Sc3Sn [Pm-3m] by ML-r2SCAN -> modulus of elasticity in shear 45.6 GPa
CaHo2MgO4 [Im-3m] by ML-r2SCAN -> modulus of elasticity in shear 94 GPa
CaLaTa4N8 [Amm2] by ML-r2SCAN -> modulus of elasticity in shear 129 GPa
Nb3Bi2Rh [I4/mmm] by ML-r2SCAN -> modulus of elasticity in shear 21.9 GPa
Mn2WGa [P4/mmm] by ML-r2SCAN -> modulus of elasticity in shear 79 GPa
ordered Li2CuAs0.5P0.5 [Pmn2_1] by ML-r²SCAN+rVV10 -> modulus of elasticity in shear 37.5 GPa
Sc3BC3 [R3] by ML-r2SCAN -> modulus of elasticity in shear 72 GPa
Ca3In3Ga4B3Rh2O21 [Pna21] by ML-r²SCAN+rVV10 -> modulus of elasticity in shear 73 GPa